Estimates, from a fitted model

For each compound: ML-estimated temperature of fusion [K]; ML-estimated thermal conductivity [W m⁻¹ K⁻¹]; ML-estimated bulk modulus [gigapascals]; ML-estimated volume per atom [Å³]; ML-estimated formation enthalpy [eV atom⁻¹]
Na2Cd7As8I6, 880 0.64 29 29.2 -0.42
CaLa2Ta2Si3N10, 2000 3.01 150 13.13 -1.45
La2Ir17, 2400 19.7 250 16.24 -0.18
BaBr4, 680 0.494 17 34.4 -1.60
ScTlF6, 980 2.51 12 15.41 -3.08
tetragonal Rb26Ru8Sn9 [P4/mbm], 800 0.77 14 41.7 -0.11
LaVGe, 1700 3.37 70 22.0 -0.63
LaPt4As12, 1400 3.42 130 19.61 -0.56